amorphous In68Sn15Se10Zn7 oxide by ML-r²SCAN+rVV10 (remark: a learned potential made the glass) → average cation coordination number 5.51